Surrogate-model predictions

When interstitial oxygen beside an extra, interstitial gallium atom in beta-Ga2O3 is calculated with surrogate HSE06, the charge-neutral pair binding energy is 4.15 eV. We ran ML-HSE06 on Be at a site normally held by Al next to the Na_Al substitutional defect in alpha-Al2O3 (R-3c) and found that its energy lowering upon pairing, Be_Al(+1) + Na_Al(+1) → Be_Al–Na_Al(+2) is 0.97 eV.